Al2O3-HfO2-ZrO2 glass (36.1 mol% Al2O3 and 27.2 mol% ZrO2, balance HfO2)
functional: ML-DFT (r2SCAN)
remark: a learned potential made the glass
static relative permittivity: 14.5